# Estimates from a network trained on simulations for known or invented materials (not calculations)

Calculations on Al6 Ni1 Pt5 (Cmmm, no. 65) with ML-r2SCAN yield a longitudinal sound speed of 4.7 km/s.
With ML-r2SCAN+U, we obtain for Eu1 Mn4 O8 (R32, no. 155) a reflectance (650 nm) of 16 %.
Calculations on Fe1 Ni1 Sb1 (I-4m2, no. 119) with ML-r2SCAN yield a mean field temperature of 614 K.
With ML-r2SCAN+U shifted to the HSE06 gap, we obtain for Ba1 F4 Pd1 (Cmc21, no. 36) a refractive index at 589 nm (along c) of 1.7.
With ML-r2SCAN, we obtain for Mg3AlSn (Fmmm) a volume of 22 Å³/atom.
With ML-r2SCAN, we obtain for Bi2 La1 Pd3 (Cmmm, no. 65) an interband ε2 (2 eV) of 16.
With ML-r2SCAN, we obtain for Fe5 Mn1 Rh2 (Pn-3m, no. 224) a largest atomic moment of 3.6 μB.
Calculations on KHgH7C10N6 (Cmcm, no. 63) with ML-r2SCAN+rVV10 shifted to the HSE06 gap yield a refractive index at long wavelengths of 1.7.